Machine-learning estimates, not calculations

Crystal  Theory  Remark  Result
VIr3(100) on top of HgF2(110)  ML-r²SCAN+rVV10  this method failed a lab check: work of separation  work of interfacial separation 3.43 J/m^2
Sc2C(01-11) on top of TaRu(111)  ML-r²SCAN+rVV10  -  work of interfacial separation 3.47 J/m^2
RuO2(100) on top of YF3(111)  ML-r²SCAN+rVV10  this method failed a lab check: work of separation  work of interfacial separation 0.79 J/m^2
YH2(110) on top of SrTl(111)  ML-r²SCAN+rVV10  -  work of interfacial separation 1.5 J/m^2
LuS(100) on top of InP(100)  ML-r²SCAN+rVV10  this method failed a lab check: work of separation  work of interfacial separation 1.36 J/m^2
TaB2(10-11) on top of FePt(101)  ML-r²SCAN+rVV10  -  work of interfacial separation 3.28 J/m^2
Zr3Al3C5(0001) on top of TaO2(110)  ML-r²SCAN+rVV10  -  work of interfacial separation 2.27 J/m^2
I-4 Ti3Ge(110) on Pa-3 PdAs2(110)  ML-r²SCAN+rVV10  -  work of interfacial separation 2.7 J/m^2
Pnma SrRuO3(100) on Fm-3m NaCl(110)  ML-r²SCAN+rVV10  this method failed a lab check: work of separation  work of interfacial separation 1.11 J/m^2
SrCuAs(0001) on top of Xe(111)  ML-r²SCAN+rVV10  -  work of interfacial separation 0.25 J/m^2
body-centered cubic W(111) on top of TiIr3(110)  ML-r²SCAN+rVV10  -  work of interfacial separation 6.58 J/m^2
P63/m Nb3S4(11-20) on Fm-3m LaH2(111)  ML-r²SCAN+rVV10  -  work of interfacial separation 1.48 J/m^2
P4/mmm MnPd(001) on Cmcm Sr3Sn2O7(100)  ML-r²SCAN+rVV10  this method failed a lab check: work of separation  work of interfacial separation 1.33 J/m^2
P-3m1 PdTe2(0001) on P63/mmc NiAs(10-11)  ML-r²SCAN+rVV10  -  work of interfacial separation 1.31 J/m^2
HoTl(110) on top of Lu2WO6(101)  ML-r²SCAN+rVV10  this method failed a lab check: work of separation  work of interfacial separation 2.12 J/m^2
Sc5Ge3(0001) on top of Er2O2Se(0001)  ML-r²SCAN+rVV10  this method failed a lab check: work of separation  work of interfacial separation 1.95 J/m^2
film of AgMg(110) on SrF2(111)  ML-r²SCAN+rVV10  this method failed a lab check: a work of adhesion's change between two substrates  work of separation (WoS) 0.43 J/m^2
ThSe2(001) on top of hexagonal BN(0001)  ML-r²SCAN+rVV10  -  work of interfacial separation 0.3 J/m^2
Pt2Ge3(100) on top of BAs(110)  ML-r²SCAN+rVV10  this method failed a lab check: work of separation  work of interfacial separation 1.81 J/m^2
Sb2S3(100) on top of LiBr(100)  ML-r²SCAN+rVV10  -  work of interfacial separation 0.23 J/m^2
Ti5Si4(001) on top of BaS3(001)  ML-r²SCAN+rVV10  this method failed a lab check: work of separation  work of interfacial separation 3.48 J/m^2
Nb3Te4(10-10) on top of YRh2(110)  ML-r²SCAN+rVV10  -  work of interfacial separation 2.27 J/m^2
Mo3Ge(111) on top of CaIn2P2(0001)  ML-r²SCAN+rVV10  this method failed a lab check: work of separation  work of interfacial separation 3.06 J/m^2
Ta4N5(100) on top of hexagonal NbN(10-10)  ML-r²SCAN+rVV10  -  work of interfacial separation 2.31 J/m^2
P63/mmc Zr2N2S(0001) on P63mc ZnO(0001)A  ML-r²SCAN+rVV10  -  work of interfacial separation 2.66 J/m^2
Pnma BaCl2(100) on Pnma SrCaGe(100)  ML-r²SCAN+rVV10  -  work of interfacial separation 0.49 J/m^2
Ca2Si(100) on top of GaSb(111)B  ML-r²SCAN+rVV10  -  work of interfacial separation 1.51 J/m^2
Bi2Ru2O7(110) on top of Nb2Se3(10-1)  ML-r²SCAN+rVV10  -  work of interfacial separation 1.28 J/m^2
Cu2ZnSnS4(100) on top of Y2MoO6(100)  ML-r²SCAN+rVV10  -  work of interfacial separation 1.45 J/m^2
MgAg(100) on top of PdCu3(100)  ML-r²SCAN+rVV10  -  work of interfacial separation 2.74 J/m^2
NbSe2(0001) on top of WS2(0001)  ML-r²SCAN+rVV10  this method failed a lab check: work of separation  work of interfacial separation 0.33 J/m^2
hexagonal Co(10-11) on top of LaNi2(111)  ML-r²SCAN+rVV10  -  work of interfacial separation 3.14 J/m^2